* NiRhTiO6 (space group No. 102): ML-r2SCAN+U and HSE06 static dielectric constant κ 55.9